Provenance: each value below was estimated by a machine-learned model emulating the named method, and none was calculated or measured. Some random noise has been added.

The estimated r2SCAN+rVV10 result for the relaxed adhesion energy (work per area to split the interface, minimized over which surface keeps the impurity) of titanium nitride (001)/molybdenum disilicide-type molybdenum disilicide (001) with a sheet density of 9.8e14 S atoms per cm² between film and substrate (remark: this method has passed no lab check, and failed one on pairs that react) is about 1.4 J/m2.
The estimated DFT (r2SCAN) relaxed work of separation for the interface between niobium(110) and rock salt-type titanium nitride (110) containing Cl at a coverage of 1/4 ML (remark: not checked against measurements) is about 1.53 J/m2.
What does estimated DFT (r2SCAN) give for the interfacial work of separation of the tin(100)/silicon carbide (11-20) (4H type) interface after the addition of O impurities at 7.5e14 cm⁻² (remark: not checked against measurements)? 2.6 J/m2.
[estimated DFT (r2SCAN)] The film-substrate work of separation (including relaxation, with the impurity remaining on the surface where it is more stable) for a layer of indium(101) on a substrate of B-ended aluminium diboride-type vanadium diboride (0001) with 0.57 ML of Cl sandwiched between them (remark: not checked against measurements) is 1.2 J/m2.
The relaxed work of adhesion for gold(001) on Hf-ended orthorhombic perovskite-type strontium hafnate (101) with F at 10.5 atoms per nm² trapped beneath the film (remark: this method failed a lab check: a work of adhesion's change between two substrates), according to estimated r2SCAN+rVV10, is 2.22 J/m2.
Within estimated DFT (r2SCAN), the relaxed work of separation (impurity left on the energetically preferred surface) for ruthenium(0001) on rock salt-type strontium oxide (110) with 4.5e14 atoms/cm² of Mn where the two meet (remark: not checked against measurements) comes to 2.47 J/m2.
With exchange and correlation described by estimated DFT (r2SCAN), the relaxed adhesion energy (work per area to split the interface, minimized over which surface keeps the impurity) for the interface between antimony(0001) and Si-ended W5Si3-type pentatungsten trisilicide (110) containing 3.7 atoms/nm² of Cr (remark: not checked against measurements) is about 1.2 J/m2.
For the interface between cobalt(0001) and SrO-ended cubic perovskite-type strontium titanate (001) containing O at a coverage of 0.40 ML (remark: not checked against measurements), the estimated DFT (r2SCAN) relaxed work of separation (impurity left on the energetically preferred surface) is 0.6 J/m2.
In estimated DFT (r2SCAN), the impurity-modified work of separation associated with the iridium(111)/delafossite-type PtCoO2(01-12) interface with 7.2 N atoms per square nanometre (remark: not checked against measurements) is 0.8 J/m2.
